ML-r2SCAN+D3 predicts that amorphous GeSiSe (atomic ratio Ge:Si:Se = 51:18:31) (remark: a learned potential made the glass) has a formation energy of -0.08 eV/atom.

ML-r2SCAN+rVV10 predicts that single-layer SnSe on a Nb$_2$CS$_2$ electrode has a unrelaxed work of separation of 0.43 J/m².

ML-r2SCAN with HSE06 band edges predicts that a Dy self-interstitial in potassium dysprosium phosphide (K$_3$DyP$_2$) (P$\bar{3}$m1, trigonal) (remark: further charges may be stable; 4f levels left out) has a transition level above valence band (+1/0) of 1.51 eV.

ML-DFT-r2SCAN predicts that the Zr-Ta-Co compound ZrTaCo (Fddd, orthorhombic) has a plasma frequency of 2.39 eV.